1. NpAg$_{2}$Sr$_{2}$S$_{5}$ in C2/m, La substitutional on Sr, at the chemical potential limit most favorable to the defect: ML-r2SCAN with HSE06 band edges (remark: further charges may be stable) E$_{form}$ (E$_{F}$ at midgap) 0.30 eV
2. (1 1 0)-oriented Ba$_{3}$NTe surface in Pm$\bar{3}$m: ML-PBEsol workfunction 2.34 eV
3. CuAl (11$\bar{2}$)/CuPN$_{2}$ (100): ML-r2SCAN+rVV10 (remark: this method failed a lab check) work per unit area to separate the interface into two free surfaces 2.75 J m⁻²
4. Pd$_{2}$NiTe$_{2}$ in P6$_{3}$/mmc: ML-r2SCAN+D4 K$_{0}$ 109 GPa
5. Sb in R$\bar{3}$m, dilute limit of Ge doping: ML-r2SCAN+rVV10 impurity solution energy relative to its pure element 0.27 eV
6. CaHgSe$_{2}$ in Pmna: ML-HSE06 ε$_{∞}$ 5.93
7. CaGd2Mg2Ti2O10 in R3c, at 300 K: ML-r2SCAN isotopically pure lattice thermal conductivity 3.19 W m⁻¹ K⁻¹
8. Pm-3m HfIr3(111) on C2/c CaAl4O7(100): ML-r2SCAN+rVV10 with HSE06 band edges (remark: this method failed a lab check) electron barrier height 1.98 eV